Surrogate-model predictions for materials that may not exist (not calculations)

a-(SiO2)0.512(Sc2O3)0.19(GeO2)0.298 / ML-r2SCAN+rVV10 (remark: a learned potential made the glass) / density (d): 3.2 g cm⁻³